# A fitted model's guesses for known or invented materials (not simulated directly)

[ML-HSE06 hybrid DFT] Li3Ba3Bi2As [C2]: estimated min. direct gap (incl. SOC) = 0.86 eV
[ML-r2SCAN meta-GGA] monoclinic AgCuTa₂O₆ [C2/c, No. 15]: estimated min. direct gap = 1.87 eV
[ML-r2SCAN+rVV10] film of ZnAs (100) on BAs (110): interface dipole = -0.31 eV
[ML-r2SCAN meta-GGA] YGa4In4 [P63/mmc]: maximum phonon frequency = 185 1/cm
[ML-r2SCAN meta-GGA] tetragonal Sr₂Sc₂Si₂O [I4/mmm, No. 139]: A^U = 0.58
[ML-r2SCAN+U] triclinic KMn₃(HPO₄)₂(PO₄) [P1̄, No. 2]: hole DOS effective mass = 9.8 m_e
[ML-r2SCAN meta-GGA] triclinic iron tetraphosphide [P1̄, No. 2]: integrated intensity of the strongest infrared absorption band = 456 km/mol
[ML-r2SCAN meta-GGA] K2Be3SiAs4 [C222]: mass density = 3.43 g cm⁻³